Estimates, from a fitted model

# ML-estimated volume per atom [Å³]; ML-estimated room-temperature thermal conductivity [W m⁻¹ K⁻¹]; ML-estimated θ_D [K]
HO5SeTm 11.8 1.9 359
AsCoEuO5 12.8 3.8 368
TbGe2Rh 18.5 14 278
Ge15In2Se19 25 0.8 200
As4DyHO12 12.8 3.2 377
NbSbZr (Pnma, No. 62) 21 13 298
BrH4LiO2 11.7 1.5 296
NdCa6FO7 14.5 2.7 525
Li2TiH10O8 8.4 1.6 472
GeMgNa2O4 13.4 4.4 454
MnO6SrTe2 16.0 1.3 279
Al27Co6La6O5Zn2 16.7 23 443
Y0.2Lu0.8Si2Os2 16.3 16 306
ClCo3Cs7I12 46 0.56 105
EuMgSb 29 2.3 226
BaCrAs2O7 14.0 2.4 339
Fe3O2P2Sr2 15.6 3.8 365
CuAg2IrO4 12.8 3.1 230
Na2Sc2Ag2TeSe4 23 0.8 215
Ni2Sc2Si 15.4 18 398
AgPRb2Se4 31 0.47 147
BBrH5NbO6 11.3 1.6 332
Br6Rb2Ru 32 0.58 121
B8C32CuF16 12.5 6.0 291